monolayer phosphorene in contact with AuAl₂(111) was studied in ML-r2SCAN+rVV10 with HSE06 band edges (remark: this method failed a lab check), where its electron barrier equals 0.42 eV.
The O self-interstitial in Ca₂As₂TeO₉ (P-1) (in the growth limit that most favours this defect) was studied in ML-r2SCAN with HSE06 band edges (remark: further charges may be stable), where its formation energy with Fermi level in mid gap equals 1.55 eV.
monolayer SnSe in contact with Ni(111) was studied in ML-r2SCAN+rVV10 with HSE06 band edges (remark: this method failed a lab check), where its electron barrier equals 0.59 eV.
a-Zr–Te–Ge–O (21 at.% Zr, 11.67 at.% Te, 0.67 at.% Ge and 66.67 at.% O) was studied in ML-r2SCAN+rVV10 (remark: a learned potential made the glass), where its Young's modulus equals 85 GPa.
Within ML-r2SCAN+rVV10, C₁₁H₁₀Br₂AuIN₂S₂ (P-1) is found to have a bulk modulus of 11.8 GPa.
Within ML-r2SCAN meta-GGA, the (001) face of Cs₃La(N₃)₆ (P-1) (from the bulk band edges) is found to have an ionization potential of 5.23 eV.
Na₄FrNp₃O₁₂ (Im-3m) was studied in ML-r2SCAN meta-GGA, where its electron effective mass equals 3.4 m_e.
the junction between BaZrₓSn₁₋ₓO₃ (x = 0.75) and SrSnO₃ (substrate: Ba₀.₅Pb₀.₅Zr₀.₅Sn₀.₅O₃(001)) was studied in an ML model of a dielectric-dependent hybrid with spin–orbit coupling (remark: this method failed a lab check), where its electron barrier from the first layer into the second equals -1.97 eV.
Hf at the W position in InNbWO₆ (Ima2) was studied in an ML model of the study of a defect (r2SCAN+rVV10, against HSE06's band edges) (remark: further charges may be stable), where its defect's formation energy in mid-gap, under the growth that favours it equals 1.06 eV.
Within ML-r2SCAN+rVV10 with HSE06 band edges, F-43m ScNiSb(100) on Pm-3m BaSnO3(110) is found to have a valence offset (film less substrate) of 3.22 eV.
The (111) face of BaAg₂Bi₂ (P4/nmm) was studied in ML-r2SCAN+rVV10, where its surface energy equals 0.66 J/m2.
LuV₂O₆ (P2₁/c) was studied in ML-HSE06 hybrid DFT, where its electronic permittivity equals 5.15.
Co7LuAl8O24 (Pm-3m) was studied in ML-r2SCAN meta-GGA, where its hole mass equals 7.9 m_e.
The (101) face of Sm₂C₂Zn (C2/c) was studied in an ML model of the study of adsorption in HSE06 (starting from r2SCAN's structures), where its adsorption energy of H by HSE06 equals -0.80 eV.
Within an ML model of a learned potential, a-Al–Ta–O (30.6 at.% Al, 6.7 at.% Ta and 62.7 at.% O) is found to have a density of 4.20 g/cm³.
Within ML-r2SCAN meta-GGA, ZnGa₅ (P4/mmm) is found to have an estimated band gap of 0.00 eV.